Estimates, from a fitted model

Columns: ML-estimated band gap [electron-volts]; ML-estimated bulk modulus [GPa]
Ti2K4Ga2Te2O15 3.44 80
NaAsTe2 0.84 22.6
Zn1.95Cd0.05PN3 3.72 185
Sr0.94Zn0.06IF 5.64 30.3
ZrPN3 3.12 200
Ba3Sn0.4Bi2.6Se8 0.81 38.8
Ag2SeGa2Te3 1.33 43.7
YPdAs0.6Bi0.4 0.16 103
TiSeO 0.51 51
Na6SnI2O4 3.32 32.3
MnAl6Ga2S14 3.16 58
BO2SY (Cmc21) 4.10 60
BaS1.98O0.02 2.63 41.4
LiMnB6 1.16 166
Ho3In3Fe2As2O17 2.59 156
Sb2Te2.94S0.06 0.30 35.3
Fe2SiS1.32Se2.68 1.02 46.3
Cs3BC2 2.52 17.6
NaIn0.94Ga0.06Te2 1.49 21.2
Sr2CdGe2O7 4.43 87
Cs3Bi1.68Sb0.32Br9 2.52 12.8
RbTa(NO4)2 4.01 21.6
CdGeN2 2.24 164
CoH3C5O5 3.49 20.5